# Estimates from a network trained on simulations for known or invented materials (not calculations)

We ran ML-r2SCAN, without spin-orbit coupling on Na2NiGeO4 [I-42m] and found that its mean electron mass is 0.52 electron masses.
We ran ML-r2SCAN+rVV10 on EuH3 [Pm-3m] and found that its energy of formation is -0.52 eV per atom.
We ran ML-DFT-r2SCAN on NbCuZn6 [Amm2] and found that its plasma frequency is 4.01 eV.
We ran ML-HSE06 + spin-orbit coupling on Ga0.125Al0.875As/Ge on a (001) Zn0.25Mg0.75S substrate (remark: this method failed a lab check) and found that its electron barrier from the first layer into the second is 0.06 eV.